ML-r²SCAN+U gives Bi and Mn on each other's sites in Bi1 Mn1 Nb1 O5 (space group P-1, #2) (charge: 0) an E<sub>f</sub> (close antisite pair) of 1.05 eV.
ML-DFT-r2SCAN predicts that Rh and Mn on each other's sites in Mn3 Rh3 Se8 Te4 (space group P6<sub>3</sub>/mmc, #194) (charge: 0) has an E<sub>f</sub> (close antisite pair) of 0.36 eV.
ML-r²SCAN+rVV10 gives Se and Hg on each other's sites in SeHgTe3 (space group P-3) (charge: 0) an E<sub>f</sub> (close antisite pair) of 1.05 eV.
ML-DFT-r2SCAN predicts that Eu and Zr on each other's sites in Eu5 S12 Zr3 (space group P-62m, #189) (charge: 0) has an E<sub>f</sub> (close antisite pair) of 1.47 eV.
ML-DFT-r2SCAN gives Co and Sc on each other's sites in Co1 Sc1 (space group Cmcm, #63) (charge: 0) an E<sub>f</sub> (close antisite pair) of 2.53 eV.
ML-DFT-r2SCAN gives Mg and N on each other's sites in Sc3MgN (space group Cm) (charge: 0) an E<sub>f</sub> (close antisite pair) of 3.40 eV.
ML-DFT-r2SCAN predicts that Nb and La on each other's sites in La1 Nb1 O6 Sr2 (space group P2<sub>1</sub>/c, #14) (charge: 0) has an E<sub>f</sub> (close antisite pair) of 1.80 eV.
ML-DFT-r2SCAN predicts that Co and Cr on each other's sites in Co1 Cr1 Ni6 (space group P4/mmm, #123) (charge: 0) has an E<sub>f</sub> (close antisite pair) of -0.19 eV.
ML-DFT-r2SCAN predicts that Ti and As on each other's sites in As2 Ba1 O8 Ti1 (space group P-3m1, #164) (charge: 0) has an E<sub>f</sub> (close antisite pair) of 1.55 eV.
ML-DFT-r2SCAN gives Ga and Ca on each other's sites in CaGa3 (space group Pm-3m) (charge: 0) an E<sub>f</sub> (close antisite pair) of 1.58 eV.
ML-DFT-r2SCAN gives Ni and Zn on each other's sites in Ni2Zn3 (space group P63/mmc) (charge: 0) an E<sub>f</sub> (close antisite pair) of 0.46 eV.
ML-DFT-r2SCAN gives Bi and V on each other's sites in Ba1 Bi1 O6 V1 (space group P-31c, #163) (charge: 0) an E<sub>f</sub> (close antisite pair) of 0.30 eV.
ML-r²SCAN+rVV10 predicts that In and As on each other's sites in InB3Sb3As (space group C2/m) (charge: 0) has an E<sub>f</sub> (close antisite pair) of 1.65 eV.
ML-DFT-r2SCAN predicts that Hf and B on each other's sites in Au6 B1 Cu2 Hf4 (space group P4mm, #99) (charge: 0) has an E<sub>f</sub> (close antisite pair) of 3.53 eV.
ML-DFT-r2SCAN predicts that Hf and Sn on each other's sites in Co2 Hf1 Sn1 (space group Fm-3m, #225) (charge: 0) has an E<sub>f</sub> (close antisite pair) of 2.62 eV.
ML-DFT-r2SCAN gives In and Mg on each other's sites in MgBi4In (space group F-43m) (charge: 0) an E<sub>f</sub> (close antisite pair) of 0.03 eV.